Rough figures, taken from calculations and perturbed at random

compound & space group & system & functional & remark & result \\
\hline
InP & - & Ru interstitial migration, q=+1, unpaired electrons: 3 & approximate DFT-r2SCAN & The search reached its limit of time before it had tried every likely hop, so a lower path is likelier than usual & E$_{mig}$ for 3D diffusion 0.46 eV \\
zincblende ZnS & - & N interstitial migration, q=-1 & approximate DFT-HSE06 & - & E$_{mig}$ for 3D diffusion 1.59 eV \\
rutile SnO$_2$ & - & vanadium interstitial migration, q=+3, unpaired electrons: 2 & approximate DFT-r2SCAN & - & migration energy along [0 0 1] 0.56 eV \\
tetragonal SnO & - & Ge interstitial migration, q=0 & approximate DFT-HSE06 & - & migration energy in the (0 0 1) plane 0.96 eV \\
HfO2 & Pca21 & W migration by the vacancy mechanism, polar orthorhombic, on Hf's site, paired with a vacancy of Hf, charge -2 & approximate DFT-r2SCAN & - & migration energy along [1 0 0] 2.81 eV \\
HfSiO4 & I41/amd & C migration by the vacancy mechanism, zircon-type, on O's site, paired with a vacancy of O, charge -2 & approximate DFT-HSE06 & At the highest saddle the closed shell isn't the lowest electronic state & migration energy along [0 1 0] 4.08 eV \\
hexagonal BN & - & Al interstitial migration, q=+1 & approximate DFT-HSE06 & - & migration energy in the (0 0 1) plane 0.44 eV \\
anatase TiO$_2$ & - & V$_{\mathrm{Ti}}$-mediated Y$_{\mathrm{Ti}}$ diffusion, q=-5 & approximate DFT-r2SCAN & The guest and the vacancy have formal charges of one sign, so they may repel, and be kept together only by the definition & migration energy along [0 1 0] 1.91 eV \\
θ-Al$_2$O$_3$ & - & Au interstitial migration, q=+1 & approximate DFT-HSE06 & - & migration energy along [0 1 0] 0.26 eV \\
α-quartz GeO$_2$ & - & As interstitial migration, q=+3 & approximate DFT-r2SCAN & - & migration energy along [0 1 0] 0.43 eV \\
MgO & - & V$_{\mathrm{Mg}}$-mediated Zn$_{\mathrm{Mg}}$ diffusion, q=-2 & approximate DFT-r2SCAN & 1 of the search's elastic bands or relaxations gave no result, which could hide a lower path & E$_{mig}$ for 3D diffusion 1.64 eV \\
GaP & F-43m & S migration by the interstitial mechanism, zinc-blende, charge 0 & approximate DFT-r2SCAN & - & E$_{mig}$ for 3D diffusion 0.77 eV \\
ordered crystalline InGaZnO$_4$ & - & S interstitial migration, q=+2 & approximate DFT-r2SCAN & - & migration energy along [0 1 0] 1.58 eV \\
zircon-type ZrSiO$_4$ & - & Ta interstitial migration, q=+2, unpaired electrons: 1 & approximate DFT-HSE06 & - & migration energy along [0 0 1] 0.61 eV \\
LaAlO3 & R-3c & Na migration by the interstitial mechanism, rhombohedral, charge +1 & approximate DFT-r2SCAN & - & E$_{mig}$ for 3D diffusion 1.94 eV \\
β-Ga$_2$O$_3$ & - & Sn interstitial migration, q=+4 & approximate DFT-r2SCAN & r2SCAN's barrier changed by +0.36 eV from the smaller supercell to the larger, so it may not be converged in the cell's size; In r2SCAN a form with the displaced host atom further from the guest, or the host further rearranged, lies up to 0.5 eV below the lowest compact form & migration energy along [0 0 1] 0.46 eV \\
garnet Y$_3$Al$_5$O$_{12}$ & - & As interstitial migration, q=-1 & approximate DFT-r2SCAN & In r2SCAN a form with the displaced host atom further from the guest, or the host further rearranged, lies up to 0.4 eV below the lowest compact form; The lowest form's or the saddle's largest moves, in the smaller cell and then in HSE06, add up to over 0.8 Å, so HSE06's value is less sure & E$_{mig}$ for 3D diffusion 1.25 eV \\
monoclinic ZrO$_2$ & - & Co interstitial migration, q=+2, unpaired electrons: 1 & approximate DFT-HSE06 & If the spin changes on the way, to 3 unpaired electrons, the barrier in r2SCAN could be as low as 2.90 eV; If the spin changes on the way, to 3 unpaired electrons, the barrier in HSE06 could be as low as 2.59 eV & migration energy along [1 0 1] 3.16 eV \\
AlAs & F-43m & Li migration by the interstitial mechanism, zinc-blende, charge +1 & approximate DFT-r2SCAN & - & E$_{mig}$ for 3D diffusion 1.35 eV \\
hexagonal La$_2$O$_3$ & - & Zn interstitial migration, q=+2 & approximate DFT-r2SCAN & The lowest form's or the saddle's largest moves, in the smaller cell and then in HSE06, add up to over 0.8 Å, so HSE06's value is less sure & migration energy in the (0 0 1) plane 0.2 eV \\
bixbyite Y$_2$O$_3$ & - & Co interstitial migration, q=+1, unpaired electrons: 2 & approximate DFT-r2SCAN & - & E$_{mig}$ for 3D diffusion 1.72 eV \\